Predictions of a model fitted to DFT for real and hypothetical materials (not first-principles results).

ML-r2SCAN with HSE06 band edges run on Ga3AlN4 in No. 6, vacancy on the nitrogen sublattice (VN) (remark: further charges may be stable) finished: charge-state transition level (+1/0) referenced to the VBM = 3.3 eV
ML-r2SCAN with HSE06 band edges run on Mg2PN3 in Cmc21, P vacancy (remark: further charges may be stable) finished: charge-state transition level (+1/0) referenced to the VBM = 1.7 eV
ML-r2SCAN with HSE06 band edges run on CoAsO4 in I41md, interstitial O (remark: further charges may be stable) finished: charge-state transition level (+1/0) referenced to the VBM = 1.0 eV
ML-HSE06 run on Mg3Al7N9 in No. 114, vacancy on the nitrogen sublattice (VN) (remark: further charges may be stable) finished: charge-state transition level (+1/0) referenced to the VBM = 3.8 eV
ML-HSE06 run on Ca6HfO8 in No. 225, nitrogen at the oxygen position (NO) (remark: further charges may be stable) finished: charge-state transition level (+1/0) referenced to the VBM = 1.4 eV
ML-r2SCAN+rVV10 with HSE06 band edges run on Ag2CdGeS4 in Pc, Sb on Ge's site (remark: further charges may be stable) finished: charge-state transition level (+1/0) referenced to the VBM = 1.3 eV
ML-r2SCAN with HSE06 band edges run on Zr3O3N2 in No. 8, fluorine at the oxygen position (FO) (remark: further charges may be stable) finished: charge-state transition level (+1/0) referenced to the VBM = 3.7 eV
ML-DD-RSH-CAM run on RuOsTe4 in No. 10, vacancy on the tellurium sublattice (VTe) (remark: further charges may be stable) finished: charge-state transition level (+1/0) referenced to the VBM = 0.3 eV